film of YAlO<sub>3</sub> (100) [Pnma] on ZrOS (100) [P2<sub>1</sub>3], coincidence cell 2 | ML-r2SCAN+rVV10 (remark: this method failed a lab check) | work of separation: 2.07 J m-2
film of K<sub>3</sub>P (10-10) [P6<sub>3</sub>/mmc] on MoSe<sub>2</sub> (0001) [P6<sub>3</sub>/mmc], coincidence cell 2 | ML-r2SCAN+rVV10 (remark: this method failed a lab check) | work of separation: 0.36 J m-2
film of BaZrO<sub>3</sub> (110) [Pm-3m] on RbErO<sub>2</sub> (0001) [R-3m] | ML-r2SCAN+rVV10 (remark: this method failed a lab check) | work of separation: 0.28 J m-2
F-43m BeS(110) on F-43m GaAs(100) | ML-r2SCAN+rVV10 (remark: this method failed a lab check) | work of separation: 0.44 J m-2
film of Ba<sub>2</sub>ZrO<sub>4</sub> (001) [I4/mmm] on InAs (100) [F-43m] | ML-r2SCAN+rVV10 (remark: this method failed a lab check) | work of separation: 0.84 J m-2
film of Cu<sub>2</sub>CdSnS<sub>4</sub> (001) [I-42m] on SrN<sub>2</sub>O<sub>6</sub> (100) [Pa-3] | ML-r2SCAN+rVV10 (remark: this method failed a lab check) | work of separation: 0.22 J m-2
film of NbC (100) [Fm-3m] on YSb (100) [Fm-3m] | ML-r2SCAN+rVV10 (remark: this method failed a lab check) | work of separation: 1.13 J m-2
film of RuAl (110) [Pm-3m] on PdS (110) [P4<sub>2</sub>/m] | ML-r2SCAN+rVV10 (remark: this method failed a lab check) | work of separation: 2.57 J m-2
film of Ni<sub>2</sub>Si (100) [Pnma] on MoSe<sub>2</sub> (0001) [P6<sub>3</sub>/mmc] | ML-r2SCAN+rVV10 (remark: this method failed a lab check) | work of separation: 1.22 J m-2
film of ScSe (100) [Fm-3m] on BAs (100) [F-43m] | ML-r2SCAN+rVV10 (remark: this method failed a lab check) | work of separation: 1.56 J m-2
film of Ni<sub>2</sub>Si (001) [Pnma] on CuS<sub>2</sub> (100) [Pa-3] | ML-r2SCAN+rVV10 (remark: this method failed a lab check) | work of separation: 2.10 J m-2
film of LaVO<sub>4</sub> (011) [P2<sub>1</sub>/c] on TiSi<sub>2</sub> (111) [Fddd] | ML-r2SCAN+rVV10 (remark: this method failed a lab check) | work of separation: 0.87 J m-2